Surrogate-model predictions

According to estimated r²SCAN+rVV10, Be (0001) [P6₃/mmc] on an Ir₃Si₄ (100) [Pnma] substrate has a work of separation per unit area of 2.8 J/m².
At the estimated r²SCAN+rVV10 level, the anti-CdI2-structured Ta₂C (01−12)–Ti (0001) interface (remark: this method has passed no lab check, and failed one on pairs that react) shows an interface separation energy of 4.39 J/m².
According to estimated r²SCAN+rVV10, Fd-3m YNi2(100) on Pbca HfO2(001) (remark: this method failed a lab check: work of separation) has a work of separation per unit area of 2.43 J/m².
According to estimated r²SCAN+rVV10, Pm-3n Cr3Si(100) on Fm-3m ErSb(100) has a work of separation per unit area of 2.82 J/m².
According to estimated r²SCAN+rVV10, PbTi₃O₇ (100) [P2₁/m] on a RbCaF₃ (110) [Pm-3m] substrate has a work of separation per unit area of 0.54 J/m².
At the estimated r²SCAN+rVV10 level, P63/mmc Sr(10-10) on Fm-3m Co(110) shows a work of separation per unit area of 2.42 J/m².
According to estimated r²SCAN+rVV10, LaOF (100) [P4/nmm] on a MgSiAs₂ (101) [I-42d] substrate has a work of separation per unit area of 1.15 J/m².
According to estimated r²SCAN+rVV10, ZrMo₂ (111) [Fd-3m] on a Ta₄AlC₃ (0001) [P6₃/mmc] substrate has a work of separation per unit area of 5.98 J/m².